{"formula": "Ru(0001)/LaScO3(010) interface", "xc": "ML-r²SCAN+rVV10", "remark": "this method failed a lab check", "interfacial work of separation [J/m²]": 1.50}